Estimated by a model fitted to DFT

tetragonal Mo2N (001) on a trigonal TiS2 (0001) substrate; ML-predicted r2SCAN+rVV10 (remark: this method failed a lab check: work of separation); work of separation 1.93 J/m²
GdFeO3-type SrRuO3 (010) on a cubic Si (100) substrate; ML-predicted r2SCAN+rVV10 (remark: this method failed a lab check: work of separation); work of separation 3.2 J/m²
tetragonal CuAlS2 (101) on a trigonal Se (10-10) substrate; ML-predicted r2SCAN+rVV10; work of separation 0.39 J/m²
interface between Al (001) and B-terminated MgB2 (0001) (aluminium diboride structure); ML-predicted r2SCAN+rVV10 (remark: this method has passed no lab check, and failed one on pairs that react); work of separation 4.03 J/m²